Estimated by a model fitted to DFT

| formula | system | functional | remark | result |
|---|---|---|---|---|
| w-AlN | Mo on Al's site next to Sn on Al's site | surrogate HSE06 | shallow levels aren't counted | ε(+3/+2) measured down from the conduction band edge 4.23 eV |
| wurtzite GaN | single B atom replacing Ga in the first coordination shell of one Mo atom in place of a host Ga atom | ML-HSE06 | shallow levels aren't counted | ε(+1/0) measured down from the conduction band edge 0.69 eV |